Machine-learning estimates, not calculations

Calculations on Fm-3m Co2MnSi(110) on F-43m CuBr(110) with estimated r2SCAN+rVV10 (remark: this method failed a lab check: work of separation) yield a work of interfacial separation of 1.3 J/m².

With estimated r2SCAN+rVV10, we obtain for titanium (0001)/rock salt-structured vanadium nitride (001) (remark: this method has passed no lab check, and failed one on pairs that react) a work of separation (WoS) of 3.91 J/m².

With estimated r2SCAN+rVV10, we obtain for zinc chromite (100) deposited on cesium bromide (100) a work of interfacial separation of 0.95 J/m².

Calculations on TaRuSb (110) deposited on Na2PtO2 (001) with estimated r2SCAN+rVV10 yield a work of interfacial separation of 1.27 J/m².

With estimated r2SCAN+rVV10, we obtain for TaNi2 (112) deposited on PmPo (100) a work of interfacial separation of 2.55 J/m².

With estimated r2SCAN+rVV10, we obtain for calcium (001)/rhombohedral MoB2-structured molybdenum diboride (01−12) (remark: this method has passed no lab check, and failed one on pairs that react) a work of separation (WoS) of 2.44 J/m².

Calculations on MgPd (100) deposited on zirconium germanate (001) with estimated r2SCAN+rVV10 (remark: this method failed a lab check: work of separation) yield a work of interfacial separation of 1.99 J/m².

With estimated r2SCAN+rVV10, we obtain for palladium (001)/B-terminated aluminium diboride-structured magnesium diboride (10−14) (remark: this method has passed no lab check, and failed one on pairs that react) a work of separation (WoS) of 3.96 J/m².

With estimated r2SCAN+rVV10, we obtain for strontium orthotitanate (001) deposited on lanthanum oxyselenide (01-11) a work of interfacial separation of 1.06 J/m².

With estimated r2SCAN+rVV10, we obtain for monoclinic hafnium oxide (111) deposited on AlInAs2 (100) [zincblende (110)] a work of interfacial separation of 1.24 J/m².

Calculations on PdCoO2 (0001) deposited on Pd2Ge (10-10) with estimated r2SCAN+rVV10 yield a work of interfacial separation of 3.96 J/m².

Calculations on CuPd (110)/TaN-terminated ε-Fe2N-structured ditantalum nitride (11−21) with estimated r2SCAN+rVV10 (remark: this method has passed no lab check, and failed one on pairs that react) yield a work of separation (WoS) of 3.94 J/m².

With estimated r2SCAN+rVV10, we obtain for copper(I) bromide (110) deposited on lanthanum scandate (001) a work of interfacial separation of 1.02 J/m².

With estimated r2SCAN+rVV10, we obtain for titanium disilicide (010) (Cmcm) deposited on dicobalt silicide (001) a work of interfacial separation of 4.45 J/m².

With estimated r2SCAN+rVV10, we obtain for tantalum digermanide (10-10) deposited on ScPd3 (111) a work of interfacial separation of 3.11 J/m².

With estimated r2SCAN+rVV10, we obtain for PdHg (101) deposited on Ba3SnO (111) a work of interfacial separation of 1.79 J/m².

With estimated r2SCAN+rVV10, we obtain for Pt5Se4 (001) deposited on molybdenum (100) a work of interfacial separation of 3.03 J/m².

Calculations on I4/mmm NbPd3(101) on P63/mmc AuSn(10-10) with estimated r2SCAN+rVV10 yield a work of interfacial separation of 3.1 J/m².

Calculations on Ir(111) on Sc-ended ScB2(0001) (aluminium diboride structure) with estimated r2SCAN+rVV10 (remark: this method has passed no lab check, and failed one on pairs that react) yield a work of separation (WoS) of 5.14 J/m².

With estimated r2SCAN+rVV10, we obtain for titanium dioxide (100) (P4_2/mnm) deposited on thorium oxyselenide (001) a work of interfacial separation of 0.26 J/m².

With estimated r2SCAN+rVV10, we obtain for zirconium monotelluride (10-11) deposited on silver indium sulfide (101) (remark: this method failed a lab check: work of separation) a work of interfacial separation of 2.03 J/m².

Calculations on barium (110)/anti-CdI2-structured tantalum hemicarbide (01−12) with estimated r2SCAN+rVV10 (remark: this method has passed no lab check, and failed one on pairs that react) yield a work of separation (WoS) of 1.76 J/m².

With estimated r2SCAN+rVV10, we obtain for silver metasilicate (001) deposited on AgYTe2 (100) a work of interfacial separation of 1.95 J/m².

Calculations on chromium tetraboride (001) deposited on Cu3Au (111) with estimated r2SCAN+rVV10 yield a work of interfacial separation of 3.69 J/m².